Neural-network predictions for possibly hypothetical materials

We ran ML-r2SCAN with HSE06's shift on glassy silicon boron titanium oxynitride (B/(Si+B+Ti) = 0.24, Ti/(Si+B+Ti) = 0.23, N/(N+O) = 0.4) (remark: a learned potential made the glass; this method failed a lab check) and found that its estimated E$_{Tauc}$ is 3.5 eV.
We ran ML-r2SCAN with HSE06's shift on amorphous Ge60Nb23Ti10Al7 oxide (remark: a learned potential made the glass; this method failed a lab check) and found that its estimated E$_{Tauc}$ is 4.7 eV.
We ran ML-r2SCAN with HSE06's shift on glassy La$_{0.3}$Se$_{0.15}$S$_{0.55}$ (remark: a learned potential made the glass; this method failed a lab check) and found that its estimated E$_{Tauc}$ is 2.5 eV.
We ran ML-r2SCAN with HSE06's shift on glassy Y$_{0.8}$Si$_{0.2}$O$_{1.6}$ (remark: a learned potential made the glass; this method failed a lab check) and found that its estimated E$_{Tauc}$ is 5.6 eV.
We ran ML-r2SCAN with HSE06's shift on amorphous Si68Te32 oxide (remark: a learned potential made the glass; this method failed a lab check) and found that its estimated E$_{Tauc}$ is 4.0 eV.
We ran ML-r2SCAN with HSE06's shift on glassy silicon aluminum oxynitride (Al/(Si+Al) = 0.07, N/(N+O) = 0.17) (remark: a learned potential made the glass; this method failed a lab check) and found that its estimated E$_{Tauc}$ is 6.1 eV.
We ran ML-r2SCAN with HSE06's shift on amorphous K34As28P38 (remark: a learned potential made the glass; this method failed a lab check) and found that its estimated E$_{Tauc}$ is 1.8 eV.
When glassy Hf$_{0.45}$Al$_{0.31}$Ta$_{0.24}$O$_{1.97}$ is calculated with ML-r2SCAN with HSE06's shift (remark: a learned potential made the glass; this method failed a lab check), the estimated E$_{Tauc}$ is 5.0 eV.
We ran ML-r2SCAN with HSE06's shift on glassy As$_{0.24}$Sb$_{0.41}$Se$_{0.35}$ (remark: a learned potential made the glass; this method failed a lab check) and found that its estimated E$_{Tauc}$ is 0.7 eV.
We ran ML-r2SCAN with HSE06's shift on glassy aluminum lanthanum hafnium oxynitride (La/(Al+La+Hf) = 0.1, Hf/(Al+La+Hf) = 0.09, N/(N+O) = 0.42) (remark: a learned potential made the glass; this method failed a lab check) and found that its estimated E$_{Tauc}$ is 4.4 eV.
When glassy La$_{0.54}$Ti$_{0.27}$Ta$_{0.19}$O$_{1.82}$ is calculated with ML-r2SCAN with HSE06's shift (remark: a learned potential made the glass; this method failed a lab check), the estimated E$_{Tauc}$ is 4.7 eV.
When melt-quenched amorphous La$_{0.57}$Y$_{0.13}$As$_{0.3}$ is calculated with ML-r2SCAN with HSE06's shift (remark: a learned potential made the glass; this method failed a lab check), the estimated E$_{Tauc}$ is 2.3 eV.
When glassy La$_{0.67}$Si$_{0.33}$O$_{1.67}$ is calculated with ML-r2SCAN with HSE06's shift (remark: a learned potential made the glass; this method failed a lab check), the estimated E$_{Tauc}$ is 5.7 eV.
When glassy Hf$_{0.53}$Al$_{0.38}$Si$_{0.09}$O$_{1.81}$ is calculated with ML-r2SCAN with HSE06's shift (remark: a learned potential made the glass; this method failed a lab check), the estimated E$_{Tauc}$ is 5.8 eV.
We ran ML-r2SCAN with HSE06's shift on glassy Sc$_{0.4}$Zr$_{0.31}$Ta$_{0.2}$Si$_{0.09}$O$_{1.9}$ (remark: a learned potential made the glass; this method failed a lab check) and found that its estimated E$_{Tauc}$ is 5.1 eV.
We ran ML-r2SCAN with HSE06's shift on glassy Si$_{0.16}$Se$_{0.1}$S$_{0.74}$ (remark: a learned potential made the glass; this method failed a lab check) and found that its estimated E$_{Tauc}$ is 2.3 eV.
When glassy Sn$_{0.05}$Ge$_{0.13}$Se$_{0.82}$ is calculated with ML-r2SCAN with HSE06's shift (remark: a learned potential made the glass; this method failed a lab check), the estimated E$_{Tauc}$ is 1.5 eV.
When glassy Ge$_{0.62}$Te$_{0.23}$S$_{0.15}$ is calculated with ML-r2SCAN with HSE06's shift (remark: a learned potential made the glass; this method failed a lab check), the estimated E$_{Tauc}$ is 0.4 eV.
We ran ML-r2SCAN with HSE06's shift on amorphous Si40P33B27 oxide (remark: a learned potential made the glass; this method failed a lab check) and found that its estimated E$_{Tauc}$ is 7.7 eV.
We ran ML-r2SCAN with HSE06's shift on glassy Sc$_{0.61}$Bi$_{0.39}$O$_{1.5}$ (remark: a learned potential made the glass; this method failed a lab check) and found that its estimated E$_{Tauc}$ is 3.6 eV.
We ran ML-r2SCAN with HSE06's shift on amorphous Ga41Sb13Ge16Te30 (remark: a learned potential made the glass; this method failed a lab check) and found that its estimated E$_{Tauc}$ is 0.6 eV.
When glassy Bi$_{0.71}$Ti$_{0.29}$O$_{1.65}$ is calculated with ML-r2SCAN with HSE06's shift (remark: a learned potential made the glass; this method failed a lab check), the estimated E$_{Tauc}$ is 3.4 eV.
We ran ML-r2SCAN with HSE06's shift on glassy Ga$_{0.11}$Sb$_{0.32}$Se$_{0.57}$ (remark: a learned potential made the glass; this method failed a lab check) and found that its estimated E$_{Tauc}$ is 1.3 eV.
When 62GeO2-27MgO-11BaO glass (mol%) is calculated with ML-r2SCAN with HSE06's shift (remark: a learned potential made the glass; this method failed a lab check), the estimated E$_{Tauc}$ is 4.3 eV.